ML estimates for possibly hypothetical materials (not first-principles results)

[ML-r2SCAN] (10-12) ordered Sr0.6Ca0.4O surface (P63/mmc): surface energy = 1.0 J/m2
[ML-r²SCAN+rVV10] (100) Gd2Cl5 surface (P21/m): surface energy = 0.3 J/m2